# Values estimated by a neural network for known or invented materials

Q: What does ML-HSE06, on the structure from r²SCAN+U give for MgMn5Na3Nb3O18 in No. 74?
A: The high-frequency dielectric constant ε_∞ is 4.57.

Q: What does ML-r²SCAN give for CaMg8Zn4 in No. 139?
A: The modulus of rigidity is 31.2 GPa.

Q: What does ML-r²SCAN+U and HSE06 give for CaNi3O12Rb6Te in No. 149?
A: The high-frequency dielectric constant ε_∞ is 3.23.

Q: What does ML-r²SCAN and r²SCAN+rVV10 give for K4MgP14 in No. 1?
A: The static ε_r is 8.3.

Task: estimate the ML-r²SCAN+rVV10 with HSE06 band edges result for monolayer α-In2Se3 (tetrahedral In down) on Rh(100) (remark: this method failed a lab check).
Answer: φ_Bn 0.14 eV

Q: What does ML-r²SCAN+rVV10 give for amorphous Zn27.9P9.8Si3.3O59 (remark: a learned potential made the glass)?
A: The ρ is 4.32 g/cc.

Task: estimate the ML-r²SCAN result for NSc7(11-23) in No. 194.
Answer: surface energy γ 1.34 J m-2

Task: estimate the ML-r²SCAN result for Ni3Ge on a CdSe(0001) substrate.
Answer: areal energy density of the interface 1.07 J m-2

Task: estimate the ML-r²SCAN+U on a learned potential's paths result for Li_i diffusion in LiNO6Si2 in No. 15 (ion charge: 1, path: the easiest).
Answer: barrier height for migration 0.51 eV

Q: What does ML-r²SCAN+rVV10 give for Al3GaTe6(001) in No. 2?
A: The ionisation energy is 5.40 eV.

Task: estimate the ML-r²SCAN with HSE06's shift result for amorphous Si14.3Hf12.3P4.7Ba2O66.8 (remark: a learned potential made the glass; this method failed a lab check).
Answer: estimated band gap energy by the Tauc method 6.24 eV

Task: estimate the ML-r²SCAN+rVV10 with HSE06 band edges result for the SnSe2 monolayer/Mg(0001) interface (remark: this method failed a lab check).
Answer: φ_Bn 0.09 eV

Q: What does ML-r²SCAN+rVV10 give for the WSSe monolayer (S side down)/Al(110) interface?
A: The work of adhesion W_adh for rigid separation is 0.59 J m-2.

Task: estimate the ML-r²SCAN+rVV10 result for Pt(001) on Zr-ended Zr2SnC(0001) (211 MAX structure) (remark: this method failed a lab check).
Answer: W_sep 6.10 J m-2

Q: What does ML-r²SCAN+rVV10 give for AgI4Y in No. 15?
A: The estimated band gap is 2.64 eV.

Task: estimate the ML-r²SCAN+rVV10 result for AlCo2GaMn2Ti2 in No. 156.
Answer: modulus of rigidity 77 GPa